# Learned estimates of DFT results for materials that may not exist (not first-principles results)

[an ML model of a dielectric-dependent hybrid + spin-orbit coupling] BiAlO₃/LaScO₃ grown on SrTiO₃(001) (remark: this method failed a lab check): valence band offset ΔE_v (positive if lower in LaScO₃) = 0.6 eV
[an ML model of a dielectric-dependent hybrid + spin-orbit coupling] KNbO₃/SrHf₀.₇₅Sn₀.₂₅O₃ grown on SrZr₀.₅Ti₀.₅O₃(001) (remark: this method failed a lab check): valence band offset ΔE_v (positive if lower in SrHf₀.₇₅Sn₀.₂₅O₃) = 0.7 eV
[an ML model of a dielectric-dependent hybrid + spin-orbit coupling] La₀.₅Y₀.₅ScO₃/K₀.₅Ag₀.₅TaO₃ grown on BaTiO₃(001) (remark: this method failed a lab check): valence band offset ΔE_v (positive if lower in K₀.₅Ag₀.₅TaO₃) = -0.2 eV
[an ML model of a dielectric-dependent hybrid + spin-orbit coupling] β-Al₁.₂₅In₀.₂₅Ga₀.₅O₃/β-Al₀.₇₅Ga₁.₂₅O₃ grown on β-Al₁.₂₅Ga₀.₇₅O₃(2̄01) (remark: this method failed a lab check): valence band offset ΔE_v (positive if lower in β-Al₀.₇₅Ga₁.₂₅O₃) = 0.1 eV
[an ML model of a dielectric-dependent hybrid + spin-orbit coupling] Ba₀.₅Pb₀.₅SnO₃/CaSnO₃ grown on SrTiO₃(001) (remark: this method failed a lab check): valence band offset ΔE_v (positive if lower in CaSnO₃) = 1.0 eV
[an ML model of a dielectric-dependent hybrid + spin-orbit coupling] AgTa₀.₇₅Nb₀.₂₅O₃/BiGaO₃ grown on SrTiO₃(001) (remark: this method failed a lab check): valence band offset ΔE_v (positive if lower in BiGaO₃) = -0.2 eV
[an ML model of a dielectric-dependent hybrid + spin-orbit coupling] Y₀.₅Bi₀.₅ScO₃/PbZrO₃ grown on KTaO₃(001) (remark: this method failed a lab check): valence band offset ΔE_v (positive if lower in PbZrO₃) = 0.1 eV
[an ML model of a dielectric-dependent hybrid + spin-orbit coupling] Sr₀.₅Ca₀.₅SnO₃/KTa₀.₅Nb₀.₅O₃ grown on Ba₀.₅Pb₀.₅Hf₀.₂₅Sn₀.₇₅O₃(001) (remark: this method failed a lab check): valence band offset ΔE_v (positive if lower in KTa₀.₅Nb₀.₅O₃) = -0.7 eV
[an ML model of a dielectric-dependent hybrid + spin-orbit coupling] BaHf₀.₂₅Sn₀.₇₅O₃/K₀.₅Na₀.₅TaO₃ grown on KTaO₃(001) (remark: this method failed a lab check): valence band offset ΔE_v (positive if lower in K₀.₅Na₀.₅TaO₃) = -0.3 eV
[an ML model of a dielectric-dependent hybrid + spin-orbit coupling] LaScO3/AgNbO3 on LaGaO3(001) (remark: this method failed a lab check): valence band offset ΔE_v (positive if lower in AgNbO₃) = -0.9 eV
[an ML model of a dielectric-dependent hybrid + spin-orbit coupling] β-Al₁.₂₅In₀.₂₅Ga₀.₅O₃/β-Al₁.₅In₀.₅O₃ grown on β-Al₀.₅Ga₁.₅O₃(001) (remark: this method failed a lab check): valence band offset ΔE_v (positive if lower in β-Al₁.₅In₀.₅O₃) = 0.0 eV
[an ML model of a dielectric-dependent hybrid + spin-orbit coupling] PbHf₀.₇₅Sn₀.₂₅O₃/Ba₀.₅Pb₀.₅SnO₃ grown on Ba₀.₅Pb₀.₅SnO₃(001) (remark: this method failed a lab check): valence band offset ΔE_v (positive if lower in Ba₀.₅Pb₀.₅SnO₃) = 0.8 eV
[an ML model of a dielectric-dependent hybrid + spin-orbit coupling] β-AlIn₀.₂₅Ga₀.₇₅O₃/β-Al₁.₂₅In₀.₅Ga₀.₂₅O₃ grown on β-Al₁.₂₅In₀.₅Ga₀.₂₅O₃(2̄01) (remark: this method failed a lab check): valence band offset ΔE_v (positive if lower in β-Al₁.₂₅In₀.₅Ga₀.₂₅O₃) = -0.1 eV
[an ML model of a dielectric-dependent hybrid + spin-orbit coupling] PbTiO3/AlGaO3 on NdGaO3(001) (remark: this method failed a lab check): valence band offset ΔE_v (positive if lower in AlGaO₃) = 1.6 eV
[an ML model of a dielectric-dependent hybrid + spin-orbit coupling] KTa₀.₂₅Sb₀.₇₅O₃/CaSnO₃ grown on NaNbO₃(001) (remark: this method failed a lab check): valence band offset ΔE_v (positive if lower in CaSnO₃) = 0.0 eV
[an ML model of a dielectric-dependent hybrid + spin-orbit coupling] BaSnO₃/SrTiO₃ grown on SrTiO₃(001) (remark: this method failed a lab check): valence band offset ΔE_v (positive if lower in SrTiO₃) = -0.9 eV
[an ML model of a dielectric-dependent hybrid + spin-orbit coupling] β-Al₁.₅Ga₀.₅O₃/β-Ga₂O₃ grown on β-Ga₂O₃(001) (remark: this method failed a lab check): valence band offset ΔE_v (positive if lower in β-Ga₂O₃) = -0.3 eV
[an ML model of a dielectric-dependent hybrid + spin-orbit coupling] Ba₀.₅Pb₀.₅Hf₀.₂₅Ti₀.₇₅O₃/BiSc₀.₇₅In₀.₂₅O₃ grown on BaTiTe₃(001) (remark: this method failed a lab check): valence band offset ΔE_v (positive if lower in BiSc₀.₇₅In₀.₂₅O₃) = -0.2 eV
[an ML model of a dielectric-dependent hybrid + spin-orbit coupling] PbZr₀.₇₅Ti₀.₂₅O₃/SrHf₀.₂₅Sn₀.₇₅O₃ grown on PbZr₀.₇₅Ti₀.₂₅O₃(001) (remark: this method failed a lab check): valence band offset ΔE_v (positive if lower in SrHf₀.₂₅Sn₀.₇₅O₃) = 1.4 eV
[an ML model of a dielectric-dependent hybrid + spin-orbit coupling] SrHfO₃/KTa₀.₅Nb₀.₅O₃ grown on K₀.₅Ag₀.₅SbO₃(001) (remark: this method failed a lab check): valence band offset ΔE_v (positive if lower in KTa₀.₅Nb₀.₅O₃) = -0.2 eV
[an ML model of a dielectric-dependent hybrid + spin-orbit coupling] PbHf₀.₅Sn₀.₅O₃/La₀.₅Bi₀.₅In₀.₅Y₀.₅O₃ grown on BaSn₀.₅Ge₀.₅O₃(001) (remark: this method failed a lab check): valence band offset ΔE_v (positive if lower in La₀.₅Bi₀.₅In₀.₅Y₀.₅O₃) = -0.2 eV
[an ML model of a dielectric-dependent hybrid + spin-orbit coupling] PbTiO₃/SrGeO₃ grown on LSAT(001) (remark: this method failed a lab check): valence band offset ΔE_v (positive if lower in SrGeO₃) = 1.2 eV
[an ML model of a dielectric-dependent hybrid + spin-orbit coupling] BiAl0.5Sc0.5O3/SrSn0.75Ti0.25O3 on SrGeO3(001) (remark: this method failed a lab check): valence band offset ΔE_v (positive if lower in SrSn₀.₇₅Ti₀.₂₅O₃) = 1.4 eV
[an ML model of a dielectric-dependent hybrid + spin-orbit coupling] KNbO₃/Ca₀.₅Pb₀.₅Hf₀.₇₅Ti₀.₂₅O₃ grown on SrTiO₃(001) (remark: this method failed a lab check): valence band offset ΔE_v (positive if lower in Ca₀.₅Pb₀.₅Hf₀.₇₅Ti₀.₂₅O₃) = -1.3 eV
[an ML model of a dielectric-dependent hybrid + spin-orbit coupling] Sr0.5Pb0.5TiO3/YLuO3 on SrTiO3(001) (remark: this method failed a lab check): valence band offset ΔE_v (positive if lower in YLuO₃) = 0.7 eV
[an ML model of a dielectric-dependent hybrid + spin-orbit coupling] KTa₀.₇₅Nb₀.₂₅O₃/LaAlO₃ grown on AgNbO₃(001) (remark: this method failed a lab check): valence band offset ΔE_v (positive if lower in LaAlO₃) = -0.2 eV
[an ML model of a dielectric-dependent hybrid + spin-orbit coupling] β-AlGaO₃/β-Al₁.₅In₀.₅O₃ grown on β-AlIn₀.₂₅Ga₀.₇₅O₃(010) (remark: this method failed a lab check): valence band offset ΔE_v (positive if lower in β-Al₁.₅In₀.₅O₃) = 0.2 eV
[an ML model of a dielectric-dependent hybrid + spin-orbit coupling] β-Al₀.₇₅In₀.₅Ga₀.₇₅O₃/β-Ga₂O₃ grown on β-Al₀.₇₅Ga₁.₂₅O₃(001) (remark: this method failed a lab check): valence band offset ΔE_v (positive if lower in β-Ga₂O₃) = 0.2 eV
[an ML model of a dielectric-dependent hybrid + spin-orbit coupling] La₀.₅Y₀.₅AlO₃/AgSbO₃ grown on LaAlO₃(001) (remark: this method failed a lab check): valence band offset ΔE_v (positive if lower in AgSbO₃) = -0.9 eV
[an ML model of a dielectric-dependent hybrid + spin-orbit coupling] β-Al0.5In0.25Ga1.25O3/β-Al0.75Ga1.25O3 on β-Al1.25In0.25Ga0.5O3(−201) (remark: this method failed a lab check): valence band offset ΔE_v (positive if lower in β-Al₀.₇₅Ga₁.₂₅O₃) = 0.3 eV
[an ML model of a dielectric-dependent hybrid + spin-orbit coupling] β-AlGaO₃/β-In₀.₅Ga₁.₅O₃ grown on β-Ga₂O₃(010) (remark: this method failed a lab check): valence band offset ΔE_v (positive if lower in β-In₀.₅Ga₁.₅O₃) = 0.0 eV
[an ML model of a dielectric-dependent hybrid + spin-orbit coupling] β-Al₀.₇₅In₀.₂₅GaO₃/β-AlGaO₃ grown on β-Al₀.₅Ga₁.₅O₃(001) (remark: this method failed a lab check): valence band offset ΔE_v (positive if lower in β-AlGaO₃) = 0.1 eV